1. Au3Hf gate on amorphous Al2O3: ML-DFT-r2SCAN (remark: a learned potential made the glass) unrelaxed work of separation 1.45 J/m²
2. SmMn(CO3)2Cl [P-1, No. 2]: ML-r2SCAN+U and HSE06 electronic permittivity 3.01
3. Nd2Ni3Ag5 [Ibam, No. 72]: ML-DFT-PBEsol shear modulus 29.9 GPa
4. NaTa0.25Sb0.75O3/Ba0.5Pb0.5SnO3 on SrHf0.25Ti0.75O3(001): an ML model of a dielectric-dependent hybrid with spin–orbit coupling (remark: this method failed a lab check) hole barrier from the first layer into the second -0.81 eV
5. Cd(0001)/HfO2(110) (polar orthorhombic hafnia structure) interface: ML-r2SCAN+rVV10 with HSE06 band edges electron barrier 2.49 eV
6. Ga–Y–Al–Ti–O glass (18.6 at.% Ga, 11.1 at.% Y, 7.5 at.% Al, 2.4 at.% Ti and 60.5 at.% O): ML-DFT-r2SCAN (remark: a learned potential made the glass) formation energy -2.91 eV/atom
7. Zr2SnN4 [Fd-3m, No. 227]: ML-DFT-r2SCAN formation energy -1.09 eV/atom
8. AlSbSe3 [Cm, No. 8]: ML-r2SCAN+D4 bulk modulus 22.1 GPa
9. AlMoTeSe glass (atomic ratio Al:Mo:Te:Se = 15:6:18:61): ML-r2SCAN+rVV10 (remark: a learned potential made the glass) density 4.52 g/cm³
10. AuGeNbO5 [P21]: ML-DFT-r2SCAN estimated band gap 1.24 eV
11. amorphous SiO2/HfO2 with an oxide layer of 75% Po and 25% Al: ML-DFT-r2SCAN (remark: a learned potential made the glass; this method failed a lab check; the HfO2 is largely crystalline) threshold shift -0.754 V
12. Ba15CaCu8O24 [P1, No. 1]: ML-r2SCAN+U+rVV10 shear modulus 42.3 GPa
13. Tl(0001)/LiYF4(112) (scheelite structure) interface: ML-r2SCAN+rVV10 with HSE06 band edges electron barrier 3.39 eV
14. ScSF [Pmmn, No. 59]: ML-DFT-r2SCAN electronic permittivity by r2SCAN 4.75
15. Al–Si–O glass (35.8 at.% Al, 3.5 at.% Si and 60.7 at.% O): ML-r2SCAN+rVV10 (remark: a learned potential made the glass) density 3.11 g/cm³
16. Co2Rh [Cmcm, No. 63]: ML-r2SCAN, quasi-harmonic to first order mean linear thermal expansion at 300 K by r2SCAN 10.6 10⁻⁶/K